Estimated by a model fitted to DFT

crystal  symmetry  case  method  remark  result
cuprite (Cu2O)  -  B on Cu's site next to Ti on Cu's site  estimated HSE06  -  binding energy (positive if they attract) (Fermi level at the conduction band's bottom) 0.27 eV
Al2O3  R-3c  interstitial Sr diffusion, corundum, charge +2  surrogate r2SCAN  -  migration barrier 3.11 eV
β-Ga2O3  -  nearest-neighbour pair of S substituting for O and interstitial Fe  ML-HSE06  shallow levels aren't counted  transition level above valence band (+4/+2) 1.12 eV
α-quartz SiO2  -  N_i interstitial beside a vacancy on the O site  ML-estimated HSE06  shallow levels aren't counted  +2/+1 ionization level above the VBM 0.45 eV
monoclinic HfO2  -  nearest-neighbor pair of Re on the Hf site and an Al atom occupying a Hf site  ML-estimated HSE06  -  complex binding energy, Al_Hf(-1) + Re_Hf(+3) → Al_Hf–Re_Hf(+2) 1.04 eV
orthorhombic Si2N2O  -  Ti_Si-Y_Si pair  estimated HSE06  -  stabilization energy of the pair in Ti_Si(0) + Y_Si(+1) → Ti_Si–Y_Si(+1) 0.64 eV
β-Si3N4  P63/m  nearest-neighbor pair of Zn on the Si site and Zn in place of one Si atom  ML-HSE06  -  binding energy with pair and constituents neutral 0.76 eV
hexagonal La2O3  -  nearest-neighbor pair of In substituting for La and Fe at a La site  ML-estimated HSE06  -  binding energy (positive if they attract) (Fe_La(-3) + In_La(-2) → Fe_La–In_La(-5)) -0.28 eV
bixbyite In2O3  -  1NN complex of Ge at a site normally held by In with one Li atom in place of a host In atom  ML-HSE06  shallow levels aren't counted  ε(0/-1) above the valence band maximum 0.99 eV
diamond  -  nearest-neighbor pair of N in place of one C atom and La on the C site  surrogate HSE06  -  charge-conserving binding energy for La_C(-1) + N_C(-1) → La_C–N_C(-2) 2.17 eV
wurtzite GaN  -  nearest-neighbor pair of a Cr_i interstitial and Ca substituting for Ga  ML-predicted HSE06  -  fixed-charge binding energy for Ca_Ga(-1) + Cr_i(+2) → Ca_Ga–Cr_i(+1) 1.5 eV
Hf0.5Zr0.5O2 in hafnia's polar orthorhombic form, with Hf and Zr in alternate (001) planes  -  nearest-neighbour pair of one B atom in place of a host Zr atom and the Co interstitial  estimated HSE06  shallow levels aren't counted  transition level above valence band (-3/-4) 5.48 eV
monoclinic ZrO2  P21/c  interstitial F next to interstitial vanadium (V, which isn't a vacancy)  ML-predicted DFT-HSE06  shallow levels aren't counted  triple donor level (3+/2+) above Ev 0.57 eV
rutile SnO2  P42/mnm  Mg substituting for Sn and P on the Sn sublattice on neighbouring sites  surrogate HSE06  shallow levels aren't counted  ε(+1/0) − E_V 0.8 eV
InGaZnO4  P2/m  first-neighbour pair formed by a single Hf atom replacing Zn and one Al atom in place of a host Zn atom, an ordered alloy  ML-HSE06  -  complex binding energy with E_F at mid-gap -0.51 eV
wurtzite ZnO  -  N on O's site next to Sr on Zn's site  estimated HSE06  -  energy gain upon N_O(+3) + Sr_Zn(0) → N_O–Sr_Zn(+3) 0.32 eV
GaAs  F-43m  Pd in interstitial configuration in the 0 charge state, zinc-blende  surrogate HSE06  -  kinetic barrier to long-range diffusion 0.37 eV
h-BN  -  F_i-Li_i complex  estimated HSE06  -  binding energy with pair and constituents neutral 5.92 eV
cubic Sc2O3  -  I_O-C_i complex  estimated HSE06  -  fixed-charge binding energy for I_O(+1) + C_i(+2) → I_O–C_i(+3) -0.06 eV
4H-SiC  -  Na on Si's site next to interstitial Si  ML-HSE06  -  binding energy in the neutral charge state 5.59 eV
zircon, ZrSiO4  -  complex of a N_O substitution and a Li_i interstitial  ML-HSE06  shallow levels aren't counted  ε(+5/+2) measured down from the conduction band edge 5.63 eV
alpha-quartz GeO2  P3121  Nb_Ge-Y_Ge pair  ML-estimated HSE06  -  charge-neutral pair binding energy 3.88 eV
c-Si  -  In on the Si site paired with Sc in place of one Si atom  surrogate HSE06  shallow levels aren't counted  E(+1/0) − E_VBM 0.17 eV
fcc Au  -  He in interstitial configuration  ML-estimated r2SCAN  -  hopping barrier for long-range diffusion 0.17 eV
AlN  P63mc  Se_int(0), wurtzite  ML-r2SCAN  -  migration barrier 1.23 eV
zinc-blende InP  F-43m  Ga_P substitutional defect and Cl occupying one P site side by side  ML-estimated HSE06  shallow levels aren't counted  position of the +1/0 level above the VBM 0.6 eV
hafnon, HfSiO4  -  complex of a bromine atom occupying an oxygen site and a P_Si substitution  ML-estimated HSE06  shallow levels aren't counted  ε(+2/0) measured down from the conduction band edge 2.53 eV
cubic AlAs  -  C_As-S_As complex  ML-estimated HSE06  -  binding energy (positive if they attract) (C_As(-1) + S_As(+1) → C_As–S_As(0)) 0.36 eV
2H-MoS2  P63/mmc  Sb on Mo's site next to Ta on Mo's site  ML-predicted HSE06  shallow levels aren't counted  position of the -1/-2 level above the VBM 0.3 eV
zinc-blende GaP  -  In on Ga's site next to Y on Ga's site  estimated HSE06  -  stabilization energy of the pair in In_Ga(0) + Y_Ga(0) → In_Ga–Y_Ga(0) -0.02 eV
c-BAs  -  Al on B's site next to interstitial H  estimated HSE06  -  binding energy (positive if they attract) (Al_B(0) + H_i(+1) → Al_B–H_i(+1)) 0.32 eV
rhombohedral LaAlO3  -  Be on La's site next to interstitial H  ML-predicted HSE06  shallow levels aren't counted  +2/0 level, VBM-referenced 0.46 eV